ML-r2SCAN+rVV10 predicts that the (10-11) surface of Cs2RbInSb2 in P-3m1 has a surface energy of 0.3 J/m².

ML-r2SCAN+rVV10 gives the (010) surface plane of PtPd₃As₈ in P2₁/c a surface energy of 1.3 J/m².

ML-r2SCAN+U predicts that the (100) surface plane of CoCaO₃ in P2₁/m has a surface energy of 0.9 J/m².

ML-r2SCAN meta-GGA predicts that the (001) surface of MgZn3BS5 in P21/c has a surface energy of 0.4 J/m².